Estimates for ideal, clean interfaces

compound & method & remark & work of separation [J/m²] \\
\hline
α-BaCu$_2$Se$_2$(100) covered by cubic strontium zirconate (100) & ML-r2SCAN+rVV10 & - & 1.3 \\
orthorhombic strontium hydride (011) covered by monoclinic CuAl(11$\bar{2}$) & ML-r2SCAN+rVV10 & this method failed a lab check: work of separation & 1.6 \\
cubic Co$_2$MnSi(110) covered by cubic HfW$_2$(110) & ML-r2SCAN+rVV10 & - & 4.5 \\
Fm-3m ZrB12(100) on Pnma TcP3(100) & ML-r2SCAN+rVV10 & this method failed a lab check: work of separation & 2.6 \\
hexagonal cadmium(0001) covered by rock-salt niobium nitride (100) & ML-r2SCAN+rVV10 & - & 1 \\
Mn5Si3-type pentatitanium trisilicide (0001) covered by cubic niobium-germanium(111) & ML-r2SCAN+rVV10 & - & 4.4 \\
CuZn(110)/Si-terminated A15-structured trimolybdenum silicide (110) interface & ML-r2SCAN+rVV10 & this method has passed no lab check, and failed one on pairs that react & 2.7 \\
B2 thallium chloride (110) covered by cubic hafnium dodecaboride (110) & ML-r2SCAN+rVV10 & this method failed a lab check: work of separation & 1.2 \\
TiAl3-type NbGa$_3$(001) covered by hexagonal PtSb(10$\bar{1}$1) & ML-r2SCAN+rVV10 & - & 2.4 \\
orthorhombic iron carbide (010) covered by cubic Mo$_3$Ge(110) & ML-r2SCAN+rVV10 & - & 5 \\
orthorhombic vanadium monoboride (111) covered by hexagonal titanium(0001) & ML-r2SCAN+rVV10 & - & 5.3 \\
orthorhombic calcium titanate (010) covered by hexagonal thulium(10$\bar{1}$0) & ML-r2SCAN+rVV10 & this method failed a lab check: work of separation & 3.1 \\
Pnma CaTiO3(100) on P31c Si3N4(10-10) & ML-r2SCAN+rVV10 & - & 3.4 \\
vanadium(110)/sinoite-structured disilicon dinitride oxide (110) interface & ML-r2SCAN+rVV10 & this method failed its lab check & 2.8 \\
cobalt aluminide (110)/Co2Si-structured dinickel silicide (101) interface & ML-r2SCAN+rVV10 & this method has passed no lab check, and failed one on pairs that react & 3.7 \\
P63/mmc Ti2AlN(0001) on P6/mmm MgB2(10-11) & ML-r2SCAN+rVV10 & - & 4 \\
hexagonal Ru$_2$B$_3$(10$\bar{1}$1) covered by 3C-Ag(111) & ML-r2SCAN+rVV10 & - & 2.7 \\
cubic silver hexafluoroantimonate (100) covered by tetragonal BaNb$_4$O$_6$(001) & ML-r2SCAN+rVV10 & this method failed a lab check: work of separation & 1.6 \\
Pm-3m MgAg(111) on I4/mmm In(101) & ML-r2SCAN+rVV10 & - & 1.6 \\
Fm-3m ThP(100) on P63mc InN(10-10) & ML-r2SCAN+rVV10 & this method failed a lab check: work of separation & 1.7 \\
orthorhombic platinum silicide (100) covered by face-centered cubic aluminum(111) & ML-r2SCAN+rVV10 & - & 2.4 \\
oP$_{10}$-CrB$_4$(100) covered by monoclinic Co$_2$Al$_9$(001) & ML-r2SCAN+rVV10 & - & 4.5 \\
hexagonal rhenium(10$\bar{1}$1) covered by body-centered cubic potassium(110) & ML-r2SCAN+rVV10 & - & 1.2 \\
P4/mbm Mo3B2(201) on P-6m2 TaN(10-10) & ML-r2SCAN+rVV10 & - & 2.7 \\